Machine-learning estimates, not calculations

According to ML-estimated r2SCAN+rVV10, a Ti<sub>2</sub>C(100)/Cu<sub>2</sub>ZnGeTe<sub>4</sub>(001) junction (remark: this method failed a lab check: work of separation) has a work of separation of 2.3 J m-2.
At the ML-estimated r2SCAN+rVV10 level, an Au(110)/Ba<sub>3</sub>Nb<sub>2</sub>O<sub>8</sub>(01-12) junction (remark: this method failed a lab check: work of separation) shows a work of separation of 0.7 J m-2.
At the ML-estimated r2SCAN+rVV10 level, Pm-3m ThRh3(100) on Fm-3m Li2S(111) (remark: this method failed a lab check: work of separation) shows a work of separation of 1.3 J m-2.
According to ML-estimated r2SCAN+rVV10, a Mo<sub>2</sub>N(101)/CuAl<sub>2</sub>(101) junction has a work of separation of 4.6 J m-2.
According to ML-estimated r2SCAN+rVV10, a Pd<sub>3</sub>B(001)/La<sub>2</sub>TiO<sub>5</sub>(001) junction (remark: this method failed a lab check: work of separation) has a work of separation of 1.7 J m-2.
According to ML-estimated r2SCAN+rVV10, a CoGa(110)/Pt<sub>3</sub>Ge<sub>2</sub>(100) junction has a work of separation of 3 J m-2.
At the ML-estimated r2SCAN+rVV10 level, a Gd<sub>2</sub>BiO<sub>2</sub>(001)/FePd(101) junction shows a work of separation of 3.1 J m-2.
According to ML-estimated r2SCAN+rVV10, an OsP<sub>2</sub>(001)/Cu<sub>2</sub>O(111) junction has a work of separation of 2.2 J m-2.
According to ML-estimated r2SCAN+rVV10, a Ba<sub>2</sub>In<sub>2</sub>O<sub>5</sub>(100)/AlO<sub>2</sub>H(100) junction has a work of separation of 1.3 J m-2.
At the ML-estimated r2SCAN+rVV10 level, a Hf<sub>2</sub>Ge(101)/Sn(101) junction shows a work of separation of 2.4 J m-2.
At the ML-estimated r2SCAN+rVV10 level, a Ru<sub>2</sub>Si(100)/AlInP<sub>2</sub>(100) [zincblende (110)] junction (remark: this method failed a lab check: work of separation) shows a work of separation of 3.3 J m-2.
According to ML-estimated r2SCAN+rVV10, a Pb(100)/Ca<sub>3</sub>SnO(100) junction (remark: this method failed a lab check: work of separation) has a work of separation of 0.8 J m-2.
According to ML-estimated r2SCAN+rVV10, a LuIr<sub>2</sub>(111)/TaBO<sub>4</sub>(110) junction (remark: this method failed a lab check: work of separation) has a work of separation of 2.7 J m-2.
At the ML-estimated r2SCAN+rVV10 level, a NbB(010)/Cu<sub>3</sub>AsS<sub>4</sub>(110) junction (remark: this method failed a lab check: work of separation) shows a work of separation of 3.1 J m-2.
At the ML-estimated r2SCAN+rVV10 level, a LaAsTe(101)/SnF<sub>3</sub>(100) junction shows a work of separation of 0.5 J m-2.
At the ML-estimated r2SCAN+rVV10 level, Fm-3m PtSn2(110) on P-3m1 Sm2O2S(01-11) (remark: this method failed a lab check: work of separation) shows a work of separation of 0.6 J m-2.
At the ML-estimated r2SCAN+rVV10 level, a TiAl<sub>3</sub>(112)/Ni(100) junction shows a work of separation of 4.4 J m-2.
According to ML-estimated r2SCAN+rVV10, a Bi<sub>12</sub>SiO<sub>20</sub>(110)/KMgF<sub>3</sub>(110) junction has a work of separation of 0.5 J m-2.
At the ML-estimated r2SCAN+rVV10 level, the Mo-terminated MoB<sub>2</sub>(0001)–Ag(111) interface (remark: this method has passed no lab check, and failed one on pairs that react) shows a work of separation of 3 J m-2.
At the ML-estimated r2SCAN+rVV10 level, a MoSi<sub>2</sub>(110)/Lu(0001) junction shows a work of separation of 3.5 J m-2.
According to ML-estimated r2SCAN+rVV10, P4132 Ta3Al2C(100) on I41/amd WB(001) has a work of separation of 4.3 J m-2.
At the ML-estimated r2SCAN+rVV10 level, an IrGe<sub>4</sub>(0001)/BaSiO<sub>3</sub>(001) junction (remark: this method failed a lab check: work of separation) shows a work of separation of 0.7 J m-2.
At the ML-estimated r2SCAN+rVV10 level, a Hf<sub>2</sub>Si(101)/LuMg(110) junction shows a work of separation of 2.7 J m-2.
According to ML-estimated r2SCAN+rVV10, the BeO(10−10)–La(001) interface (remark: this method failed a lab check: a work of adhesion's change between two substrates) has a work of separation of 0.7 J m-2.
According to ML-estimated r2SCAN+rVV10, the TaC(110)–Ir(001) interface (remark: this method has passed no lab check, and failed one on pairs that react) has a work of separation of 5.8 J m-2.
According to ML-estimated r2SCAN+rVV10, a PdHg(101)/HfSiO<sub>4</sub>(110) junction (remark: this method failed a lab check: work of separation) has a work of separation of 0.5 J m-2.
At the ML-estimated r2SCAN+rVV10 level, a Ti<sub>2</sub>AlN(0001)/ZrSiSe(001) junction shows a work of separation of 2.7 J m-2.
According to ML-estimated r2SCAN+rVV10, P63/mmc Dy(10-10) on Im-3m Ta(110) has a work of separation of 3 J m-2.
At the ML-estimated r2SCAN+rVV10 level, a TmTl(111)/Os(10-11) junction shows a work of separation of 3.6 J m-2.
According to ML-estimated r2SCAN+rVV10, a Fe(110)/monoclinic HfZrO<sub>4</sub>(10-2) [ferroelectric hafnia (210)] junction (remark: this method failed a lab check: work of separation) has a work of separation of 1.5 J m-2.
According to ML-estimated r2SCAN+rVV10, a Ti(10-10)/LiCl(100) junction (remark: this method failed a lab check: work of separation) has a work of separation of 0.8 J m-2.
At the ML-estimated r2SCAN+rVV10 level, Pm-3m Pd3Sn(100) on I-42d ZnSnAs2(110) (remark: this method failed a lab check: work of separation) shows a work of separation of 2.5 J m-2.